* GePd3S5 in P31m, (0001) surface plane: ML-DFT-r2SCAN adsorption energy of H2O by r2SCAN -0.5 eV
* monolayer ZrSe2 on Co(10-10): ML-r²SCAN+rVV10 with HSE06 band edges (remark: this method failed a lab check) electron barrier 0.3 eV
* BiCoSe2 in R-3m: ML-DFT-HSE06 estimated band gap 0.0 eV
* BiGe16O48RhSn6 in P1, (10-6) surface plane: ML-DFT-r2SCAN ionization potential 6.9 eV